{"formula": "La5Ge3N(110)", "sg": "I4/mcm", "xc": "ML-r2SCAN+rVV10", "vacuum work function [eV]": 2.72}
{"formula": "TaNb29Al2Mo3W3", "sg": "P4/mmm", "xc": "ML-DFT-r2SCAN", "plasma frequency [eV]": 4.86}
{"formula": "RuAl(110)/Sc2O3(110) interface", "xc": "ML-r2SCAN+rVV10 with HSE06 band edges", "φBn [eV]": 2.23}
{"formula": "Pd2RuF8", "sg": "C2/m", "case": "(10-1) surface, from the bulk band edges", "xc": "ML-DFT-r2SCAN", "valence band maximum below the vacuum level [eV]": 7.13}
{"formula": "tetragonal MgSiAs2(110) with a tetragonal BaNb4O6(001) overlayer, lattice match 3", "xc": "ML-r2SCAN+rVV10", "remark": "this method failed a lab check", "separation work [J/m²]": 0.90}
{"formula": "BaAg2", "sg": "Imma", "xc": "ML-r2SCAN+rVV10", "K0 [GPa]": 39.4}
{"formula": "AgAlGeS4(0001)", "sg": "P-3m1", "xc": "ML-DFT-r2SCAN", "valence band maximum below the vacuum level [eV]": 5.59}
{"formula": "junction between AgTaO3 and SrGe0.5Sn0.5O3 (substrate: Ba0.5Ca0.5TiO3(001))", "xc": "an ML model of a dielectric-dependent hybrid + SOC", "remark": "this method failed a lab check", "barrier height for electrons going from the first layer to the second layer [eV]": -0.45}
{"formula": "amorphous Si69B18Hf13 oxide", "xc": "ML-r2SCAN+rVV10", "remark": "a learned potential made the glass", "Young modulus [GPa]": 59}
{"formula": "monolayer InSe/Tl(0001) interface", "xc": "ML-r2SCAN+rVV10", "unrelaxed separation energy per unit area [J/m²]": 0.40}
{"formula": "NiMnSe3(10-10)", "sg": "R-3", "case": "from the bulk band edges", "xc": "ML-r2SCAN+rVV10", "valence band maximum below the vacuum level [eV]": 5.58}
{"formula": "beta-titanium", "case": "single hafnium impurity atom", "xc": "ML-DFT-r2SCAN", "enthalpy of solution from the pure element [eV]": 0.30}
{"formula": "Sr2V5ZnCrO16(21-1)", "sg": "P2_1/c", "case": "from the bulk band edges", "xc": "ML-DFT-HSE06", "valence band maximum below the vacuum level [eV]": 6.79}
{"formula": "Mg4In3Ga3As6Te4", "sg": "Pc", "xc": "ML-G0W0 with spin-orbit coupling", "estimated E_gap [eV]": 1.46}
{"formula": "Mg4Ti6Zn3Cu3Rh2", "sg": "P1", "xc": "ML-DFT-PBEsol", "modulus of elasticity in shear [GPa]": 47.7}
{"formula": "monolayer BiOBr on PdBi2", "xc": "ML-r2SCAN+rVV10", "unrelaxed separation energy per unit area [J/m²]": 0.28}
{"formula": "junction between PbHfO3 and Sr0.5Ba0.5HfO3 (substrate: SrHfO3(001))", "xc": "an ML model of a dielectric-dependent hybrid + SOC", "remark": "this method failed a lab check", "barrier height for holes going from the first layer to the second layer [eV]": 1.22}
{"formula": "melt-quenched amorphous Mg0.44Si0.4Ti0.16O1.04N0.35", "xc": "ML-DFT-r2SCAN", "remark": "a learned potential made the glass", "formation energy [eV atom⁻¹]": -2.47}
{"formula": "Lu6SiAs2Se9O4(001)", "sg": "P-1", "case": "from the bulk band edges", "xc": "ML-r2SCAN+rVV10", "valence band maximum below the vacuum level [eV]": 5.83}
{"formula": "Sr3Y2Mg", "sg": "Cmcm", "xc": "ML-PBEsol + SOC", "electrical resistivity at 300 K [μΩ-cm]": 109}
{"formula": "Ta2MnAl5Ga2Ge2Ru3", "sg": "P3m1", "xc": "ML-DFT-r2SCAN", "modulus of elasticity in shear [GPa]": 90}
{"formula": "TiCuZn2", "sg": "F-43m", "xc": "ML-DFT-r2SCAN", "plasma frequency [eV]": 4.73}
{"formula": "TmCu3I3Br3", "sg": "P-31m", "case": "H_i defect", "xc": "an ML model of the study of a defect (r2SCAN+rVV10, against HSE06's band edges)", "remark": "further charges may be stable", "defect formation energy for a midgap Fermi level, minimized over the allowed atomic chemical potentials [eV]": 1.23}
{"formula": "Ti3Sn7O20", "sg": "Cmmm", "case": "Ni on Sn's site, in the growth that favours it most", "xc": "ML-r2SCAN with HSE06 band edges", "remark": "further charges may be stable", "defect formation energy E^f for a mid-gap Fermi level [eV]": 1.26}
{"formula": "Ra2Ge", "sg": "Fm-3m", "case": "Ra migration by the vacancy mechanism, charge: 2, path: the easiest", "xc": "ML-HSE06 on a learned potential's paths", "diffusion energy barrier [eV]": 0.48}
{"formula": "Ca4Y2Sb3C9", "sg": "P-3m1", "xc": "ML-r2SCAN+rVV10", "formation enthalpy [eV atom⁻¹]": -0.49}
{"formula": "ClO2", "sg": "Pnma", "case": "(015) surface", "xc": "ML-r2SCAN+rVV10", "valence band maximum below the vacuum level [eV]": 8.03}
{"formula": "AgMg2InSe4", "sg": "Cm", "xc": "ML-r2SCAN+rVV10", "mh [m₀]": 0.81}
{"formula": "tetragonal BiOBr(001)/cubic InP(110) heterojunction", "xc": "ML-r2SCAN+rVV10 with HSE06 band edges", "barrier height for holes going from the film to the substrate [eV]": -2.42}
{"formula": "β-WP2(010) on top of monoclinic BiVO4(11-1)", "xc": "ML-r2SCAN+rVV10 with HSE06 band edges", "remark": "this method failed a lab check", "φBn [eV]": 0.90}
{"formula": "NbPt2/GaN(10-10) interface", "xc": "ML-r2SCAN with HSE06 band edges", "remark": "this method failed a lab check", "φBn [eV]": 1.02}
{"formula": "Mo4InGeC2(10-14)", "sg": "R3m", "xc": "ML-DFT-r2SCAN", "surface energy per unit area [J/m²]": 1.66}